bilayer Hf2SeS2; ML-r²SCAN+rVV10 (remark: this method failed a lab check); ideal work of separation 0.34 J m⁻²
Li2GeS3 in #9, V_Li, growth conditions most conducive to defect formation; ML-r²SCAN with HSE06 band edges (remark: further charges may be stable); midgap formation energy 0.7 eV
KBaTiTaO6 in Cm; ML-r²SCAN+rVV10; formation energy from the elements -3.2 eV per atom
Zr11Sc32Ge11I2 in P4/mmm; ML-r2SCAN meta-GGA; shear elastic modulus 50 GPa
LiMnS2 in #58; ML-HSE06 hybrid DFT; predicted energy gap 1.3 eV
LiNb4O8 in I4/m, (130) surface; ML-r2SCAN meta-GGA; electron work function 3.7 eV
TiC/O-terminated diamond(100) interface; ML-r2SCAN meta-GGA; areal energy density of the interface -4.5 J m⁻²
ordered SnTe0.5Se1.5 in #6; ML-r²SCAN+rVV10; m_h* 0.5 m_e
a-Zn0.7Te0.16Ge0.14O1.3; ML-r²SCAN+rVV10 (remark: a learned potential made the glass); formation energy -1.6 eV per atom
Ba2Y2O5 in #123, (100) surface, from the bulk band edges; ML-r2SCAN meta-GGA; VBM depth below vacuum 3.6 eV
BiSc0.75Al0.25O3–SrGe0.5Sn0.5O3 heterointerface, pseudomorphic on K0.5Na0.5Ta0.25Nb0.75O3(001); an ML model of a dielectric-dependent hybrid with spin–orbit coupling (remark: this method failed a lab check); CBO (SrSn0.5Ge0.5O3 − BiAl0.25Sc0.75O3) -1.1 eV
PrZnTe2Ir in #194; ML-r2SCAN meta-GGA; electron-phonon resistivity at 300 K 83 μΩ·cm